ML-r2SCAN+U+rVV10 gives BaMnCl4 in I41/amd an effective mass of electrons of 2.9 m_0. ML-r2SCAN+rVV10 with HSE06 band edges gives RhTe2/1L ZrSe3 (remark: this method failed a lab check) a Schottky barrier height for electrons of 0.54 eV. ML-r2SCAN+rVV10 predicts that KYCl4 in P2/c has an effective mass of electrons of 3.0 m_0. ML-r²SCAN gives Ba3La2Ga10Ni5 in P4/mmm a ρ(300 K) of 65 μΩ cm. ML-r²SCAN gives GdHf6Zn2Fe9Ge5 in I4/mmm a heat of formation of -0.32 eV/atom. ML-r2SCANh predicts that Ni2ScSbO6 in R3 has a clamped-ion dielectric permittivity ε(∞) of 4.24. ML-r²SCAN gives the (1 0 2) face of nickel monoaluminide (NiAl) in P4/mmm an E_vac − E_F of 4.70 eV. ML-r2SCAN+rVV10 gives CaBrF in P3m1 a m_h* of 1.81 m_0. ML-r²SCAN gives CaScZr2N4 in Imma a ρ(300 K) of 17.9 μΩ cm. ML-DD-RSH-CAM predicts that Al on Zn's site in Ca5ZnO6 in C2/m (remark: further charges may be stable) has a (0/+) donor level above the valence band of 5.74 eV. ML-HSE06 + SOC predicts that the Zn0.375Cd0.625Se/In0.5Al0.3125Ga0.1875P heterojunction grown on InP(001) (remark: this method failed a lab check) has an E_v(Zn0.375Cd0.625Se) - E_v(In0.5Al0.3125Ga0.1875P) of -0.36 eV. ML-r²SCAN gives C20H30MnN16O4S2 in P-1 a clamped-ion permittivity ε_∞ computed with the r2SCAN functional of 2.77. ML-r²SCAN predicts that the Ca3PdPt(1 1 -3) surface in P21/c has a fluorine adsorption energy calculated with the r²SCAN functional of -2.97 eV. ML-r²SCAN gives the Mg6Hg7ScTe7S7(10-17) surface in R3 a surface energy per unit area of 0.31 J m⁻². ML-r2SCAN+rVV10 predicts that a neutral Li monovacancy in Fr2Cs12LiCa2NbS12 in P-1 (Li-rich) has an energy of formation of 2.92 eV. ML-r2SCAN+rVV10 gives TiN(100)/1L PdSe2 an unrelaxed separation energy per unit area of 1.42 J m⁻². ML-r2SCAN+rVV10 predicts that Ga24Se37Te39 glass (remark: a learned potential made the glass) has a ρ of 5.09 g cm⁻³. ML-HSE gives Sn2Cu4Pt3 in P-1 an estimated band gap of 0.00 eV. ML-r²SCAN gives Ca7AlIn12Fe7 in P1 an estimated band gap of 0.00 eV. ML-GGA-PBEsol predicts that LaPrHo2Sb2Se2 in I4/mmm has a bulk modulus B of 74 GPa. ML-r²SCAN predicts that non-crystalline B17Ni39P21W23 (remark: a learned potential made the glass; the modulus is about 15% above a fully relaxed glass's) has an E of 170 GPa. ML-r2SCAN+rVV10 with HSE06 band edges gives CuAu(101) on AlPO4(10−12) (berlinite structure) a Schottky barrier height for electrons of 3.19 eV. ML-r2SCAN, quasi-harmonic to first order predicts that La3Zn4In4 in Immm has an average linear CTE at 300 K (r2SCAN) of 15.1 ×10⁻⁶ K⁻¹. ML-r2SCAN+rVV10 gives the CdAlAsS(10-10) surface in P63mc a valence band maximum below the vacuum level of 5.72 eV.